KCaTaO4 (space group Cmcm, No. 63); ML-r²SCAN+SOC; conduction spin splitting coefficient α 0.0000 eV Å
KSb (space group P212121); ML-r²SCAN+SOC; conduction spin splitting coefficient α 0.1951 eV Å
YSbSe4 (space group Pc, No. 7); ML-r²SCAN+SOC; conduction spin splitting coefficient α 0.2509 eV Å
YAcSe3 (space group R3m, No. 160); ML-r²SCAN+SOC; conduction spin splitting coefficient α 0.0826 eV Å